Estimates, from a fitted model

# ML-estimated band gap E_g [eV]; ML-estimated total thermal conductivity [W/(cm K)]
La₃AsS₄.₆Se₀.₄Br₂ 2.65, 0.0078
CuH₁₂Br₂O₁₂ 3.27, 0.0152
Si0.97Ge0.03O2 8.39, 0.051
CuGa₀.₉₈Sn₀.₀₂S₂ 2.41, 0.053
orthorhombic PrHO₂ (Pmn2₁, orthorhombic) 4.83, 0.0275
KMgPSe₄ 2.55, 0.0119
CsBiTe₂ 0.54, 0.0057
SeSn₀.₉₅Ge₀.₀₅Hg 0.61, 0.0244
Co0.8Cr0.2SeBr 0.83, 0.0144
Li₂Sc₂Bi₂Cl₈O₃ 3.35, 0.0084
Cu₁.₉₂O₀.₇₈V₀.₀₇₅N₀.₂₂₅ 2.01, 0.0218
MnH15N6Br0.25Cl4.75 3.60, 0.0159
RbTmGeSe₄ 2.15, 0.0089
AlAs0.988Bi0.012 2.09, 0.432
Ba₀.₄Mg₀.₆Cl₂ 7.44, 0.0102
FeTlTeS₆ 1.43, 0.0113
YMn₂SbO₆ 2.65, 0.0335
K₆W₁₁O₃₆ 3.35, 0.0305
SrNdPO 1.78, 0.0232
B₂Se₃ 2.29, 0.087
V₄Cu₉Br₂O₁₈ 1.71, 0.0182
triclinic SbC₀.₉₇Te₀.₀₃S₃NF₆ (P1̄, triclinic) 2.92, 0.0099
La₂GeS₃ 1.70, 0.0231
Rh₁.₉₂As₀.₀₈S₃ 0.79, 0.073
Eu₃FeSe₄Cl 1.34, 0.0118
InSb₀.₉₉N₀.₀₁ 0.13, 0.087
BaCdTe₂ 1.80, 0.0074
Yb₃ScNiO₆ 2.88, 0.0311
Na₂CuO₂ 1.73, 0.0421
Sn2P2S1.2Se4.8 1.82, 0.0091
Sr0.96Pb0.04O 4.71, 0.0430
Li3B6BrO10 7.02, 0.0316